Machine-learning estimates, not calculations

P21/m TaS3(10-2)/I4/mmm In(101) interface by estimated r²SCAN+rVV10 => work of separation (WoS) 0.4 J m-2
F-43m LiZnN(100)/I222 Ag2BaSnS4(001) interface by estimated r²SCAN+rVV10 => work of separation (WoS) 1 J m-2
Cmcm NiB(110) on Pm-3m CoGa(110) by estimated r²SCAN+rVV10 => work of separation (WoS) 3.7 J m-2
Pca21 Bi2MoO6(100)/I41/a BaWO4(001) interface by estimated r²SCAN+rVV10 => work of separation (WoS) 0.7 J m-2
Pm-3m MgPd(110) on Fm-3m Pt(111) by estimated r²SCAN+rVV10 => work of separation (WoS) 3.6 J m-2
Pnma FeB(110)/Fm-3m TiC(100) interface by estimated r²SCAN+rVV10 => work of separation (WoS) 3.1 J m-2
Fm-3m Ag(100) on R-3m Ca2AsI(10-14) by estimated r²SCAN+rVV10 (remark: this method failed a lab check: work of separation) => work of separation (WoS) 0.9 J m-2
Fm-3m NbC(100)/P6/mmm LaGa2(0001) interface by estimated r²SCAN+rVV10 => work of separation (WoS) 2 J m-2
P-3m1 HfTe2(0001)/Pm-3m MgAu(111) interface by estimated r²SCAN+rVV10 => work of separation (WoS) 0.8 J m-2
R-3m RbSmO2(0001)/Imma BaPbO3(110) interface by estimated r²SCAN+rVV10 => work of separation (WoS) 1 J m-2
Pm-3m SmRh(111)/Pm-3m Ti3InN(111) interface by estimated r²SCAN+rVV10 => work of separation (WoS) 3.4 J m-2
Fm-3m CdF2(111)/P-1 Bi4O7(010) interface by estimated r²SCAN+rVV10 => work of separation (WoS) 0.6 J m-2
I4/mmm Pt2Si(101)/P63/mmc PtSb(10-11) interface by estimated r²SCAN+rVV10 => work of separation (WoS) 2.5 J m-2
P63/mmc Tl(10-10)/Pnma GeS(100) interface by estimated r²SCAN+rVV10 (remark: this method failed a lab check: work of separation) => work of separation (WoS) 0.5 J m-2
P-6m2 WN(10-10) on Pm-3m LaCd(111) by estimated r²SCAN+rVV10 => work of separation (WoS) 2.2 J m-2
P-4m2 AlInAs2(001) [zincblende (100)]/Fd-3m ZnGa2O4(100) interface by estimated r²SCAN+rVV10 => work of separation (WoS) 1.6 J m-2
Pmmn RuB2(110)/I-42d ZnSiAs2(110) interface by estimated r²SCAN+rVV10 (remark: this method failed a lab check: work of separation) => work of separation (WoS) 2.1 J m-2
Pm-3m YB6(111)/P63/mmc BN(0001) interface by estimated r²SCAN+rVV10 (remark: this method failed a lab check: work of separation) => work of separation (WoS) 0.3 J m-2
Pm-3m TmIn3(100) on Pnnm CuSe2(101) by estimated r²SCAN+rVV10 => work of separation (WoS) 2.2 J m-2
Fddd Ag2SO4(011)/R-3 CaSnO3(10-14) interface by estimated r²SCAN+rVV10 => work of separation (WoS) 1.2 J m-2
I4/m Ba2CaWO6(110) on P4/nmm BaZrN2(001) by estimated r²SCAN+rVV10 => work of separation (WoS) 2.4 J m-2
P-3m1 TiTe2(0001)/C2/m Ni3Sn4(001) interface by estimated r²SCAN+rVV10 => work of separation (WoS) 0.8 J m-2
P63/mmc Co(0001)/Im-3m Li(111) interface by estimated r²SCAN+rVV10 => work of separation (WoS) 2.1 J m-2
Fd-3m HfMo2(110) on I4/mcm Fe2B(001) by estimated r²SCAN+rVV10 => work of separation (WoS) 4.7 J m-2
F-43m CuI(110)/Fm-3m SnF3(100) interface by estimated r²SCAN+rVV10 => work of separation (WoS) 0.3 J m-2
P4/mmm FePd(101)/C2/c Ta2O5(110) interface by estimated r²SCAN+rVV10 (remark: this method failed a lab check: work of separation) => work of separation (WoS) 1.3 J m-2
Pm-3m KMgF3(100)/Pm-3m Na3OCl(100) interface by estimated r²SCAN+rVV10 => work of separation (WoS) 1 J m-2
P63/mmc Pt2Si3(0001) on Pm-3m ScRh3(100) by estimated r²SCAN+rVV10 => work of separation (WoS) 5 J m-2
P4/mmm SrNb4O6(001)/Fm-3m Pt(111) interface by estimated r²SCAN+rVV10 => work of separation (WoS) 2.3 J m-2
P42/mnm GeO2(110)/Fddd InOF(101) interface by estimated r²SCAN+rVV10 => work of separation (WoS) 1.3 J m-2
Cmcm ZrSi2(001) on P63/mmc MnAs(10-10) by estimated r²SCAN+rVV10 => work of separation (WoS) 1.5 J m-2
Pnma SrCaSi(001)/P-3m1 PtS2(0001) interface by estimated r²SCAN+rVV10 => work of separation (WoS) 1.3 J m-2